Rough figures, taken from calculations and perturbed at random.

Applied to the (Va_O–F_O) defect complex in α-quartz germanium oxide (P3121), approximate DFT-HSE06 gives the pair binding energy (neutral defects, energy released on pairing) as about 0.79 eV.
Property: pair binding energy (neutral defects, energy released on pairing); system: the (N_O–F_O) defect complex in bixbyite indium sesquioxide (Ia-3); approximate DFT-HSE06 value: 1.89 eV.
With the approximate DFT-HSE06 functional, the pair binding energy (neutral defects, energy released on pairing) for the (Y_Al–C_O) defect complex in alpha-aluminium oxide works out to about 0.36 eV.
The approximate DFT-HSE06 value of the pair binding energy (neutral defects, energy released on pairing) for the (Va_Sr–Nb_Ti) defect complex in tetragonal strontium titanium oxide (remark: sensitive to the host's soft mode; the perfect host can distort, which the reference lacks; the host may rearrange around v_Sr(0)) is about 2.58 eV.
Approximate DFT-HSE06 predicts the pair binding energy (neutral defects, energy released on pairing) for the (N_i–S_N) defect complex in wurtzite gallium(III) nitride to be about 1.3 eV.
